# Predictions of a model fitted to DFT

1. Zr3TiN4 (No. 139), (100) facet: ML-DFT (PBEsol) E_surf 1.60 J/m^2
2. Co3Cu2Ge3O11 (No. 2), Co vacancy migration, ion charge: 2, path: the easiest: ML-HSE06 on a learned potential's paths migration barrier 0.94 eV
3. hexagonal Hf (0001)/rhombohedral Bi2Te2Se (0001) stack, lattice match 2: ML-r2SCAN+rVV10 (remark: this method failed a lab check) interfacial work of separation 1.92 J/m^2
4. Sc17Ir6WO36 (No. 1), temperature: 300: ML-r2SCAN meta-GGA mean κ_lat at 300 K with no phonon–isotope scattering (r2SCAN phonon BTE) 7.1 W/m·K
5. Mn3Fe3O8 (No. 81): ML-r2SCAN, quasi-harmonic to first order r²SCAN orientation-averaged coefficient of linear thermal expansion at 300 K 6.0 ppm/K
6. Pb3P2S8 (No. 198), Br-on-S substitution: ML-HSE06 hybrid DFT (remark: further charges may be stable) (+1/0) donor level above the valence band 2.00 eV
7. manganese tungsten oxide (No. 63), evaluated at temperature T = 300 K: ML-r2SCAN+U lattice thermal conductivity without isotope scattering 3.8 W/m·K
8. Ra2GdSbO6 (No. 225): ML-PBEsol+U static relative permittivity 22.4